Machine-learning estimates for possibly hypothetical materials (not simulated directly).

| Crystal | Functional | Remark | Result |
|---|---|---|---|
| ZrNi2Si2 contact to AlSb (001) | ML-r2SCAN with HSE06 band edges | this method failed a lab check | n-type barrier height 1.1 eV |
| crystalline NbPt on amorphous HfO2 with 7 O/nm² between them | ML-r2SCAN meta-GGA | a learned potential made the glass | unrelaxed work of separation 3.5 J m⁻² |